## glassy (ZrO2)0.796(Ga2O3)0.105(TeO2)0.099
ML-r2SCAN with HSE06's shift results
remark: a learned potential made the glass; this method failed a lab check
estimated Tauc-plot optical bandgap: 4.58 eV

## amorphous Sc51Zr49 oxide
ML-r2SCAN with HSE06's shift results
remark: a learned potential made the glass; this method failed a lab check
estimated Tauc-plot optical bandgap: 5.20 eV

## amorphous La$_{0.53}$Ga$_{0.26}$Al$_{0.14}$Si$_{0.07}$O$_{1.53}$
ML-r2SCAN with HSE06's shift results
remark: a learned potential made the glass; this method failed a lab check
estimated Tauc-plot optical bandgap: 5.19 eV

## amorphous Se$_{0.43}$As$_{0.25}$S$_{0.18}$Ga$_{0.14}$
ML-r2SCAN with HSE06's shift results
remark: a learned potential made the glass; this method failed a lab check
estimated Tauc-plot optical bandgap: 1.60 eV